Estimated by a model fitted to DFT

{"formula": "polar orthorhombic HfO2", "sg": "No. 29", "case": "Si_Hf–Mo_Hf center", "xc": "estimated HSE06", "complex binding energy (Mo_Hf^1- + Si_Hf^2- → (Mo_Hf–Si_Hf)^3-, positive = bound) [eV]": -0.03}